ML-r²SCAN gives AgB3Be3F4O9Sr3 (No. 160) a Debye temperature of the mean phonon frequency of 926 K.
ML-r²SCAN predicts that LaSn2GaGe (P4/nmm) has a Debye temperature of 187 K.
ML-HSE06 predicts that the (01-12) facet of CaO (quicklime) (No. 146) (from the bulk band edges) has an electron affinity of -0.31 eV.
ML-r²SCAN predicts that the zinc gallium nickel germanide Zn6Ga6Ni7Ge6 (No. 227) has an interband ε2 (0.5 eV) of 77.
ML-r²SCAN gives the Ga-Pd-In compound Ga2PdIn3 (No. 194) an interband ε2 (2 eV) of 24.0.
ML-r2SCAN+U predicts that the aluminum tin fluoride AlSnF4 (No. 15) has a hydrostatic bulk modulus of 41 GPa.
ML-r²SCAN predicts that the barium scandium magnesium silicide Ba2Sc8Mg3Si5 (No. 139) has a states at Fermi level of 0.536 per eV per atom.
ML-r2SCAN + SOC predicts that the barium beryllium arsenide BaBe2As2 (No. 140) has a conduction spin splitting of 0.0 meV.
ML-r²SCAN predicts that the tungsten aluminum boride WAl2B2 (No. 136) has a cohesive energy of 5.71 eV/atom.
ML-r²SCAN gives the sodium cerium nitride NaCe2N3 (No. 71) a magnetic moment of 0.000 μB per atom.
ML-r2SCAN + SOC predicts that BrF4Tl5 (No. 12) has a valence spin splitting coefficient α of 0.0000 eV Å.
ML-r²SCAN predicts that the Y-Au-In compound YAu6In (No. 25) has a resistivity times mean free path along best axis of 12.7 ×10⁻¹⁶ Ω m².
ML-r2SCAN+rVV10 predicts that the barium protactinium antimonide Ba2PaSb3 (No. 12) has a predicted least direct gap with spin-orbit coupling of 0.68 eV.
ML-r²SCAN predicts that the (0001) B2CoO6Sn surface (No. 148) has a filled surface states above valence top of 0.380 eV.
ML-r2SCAN with HSE06 band edges predicts that Ni on the Ti site in Ruddlesden-Popper Ca3O7Ti2 (remark: further charges may be stable) has a transition level below conduction band (0/-1) of 2.41 eV.
ML-r²SCAN gives the lanthanum beryllium silicide La2Be31Si2 (No. 174) an interband ε2 (1.5 eV) of 26.8.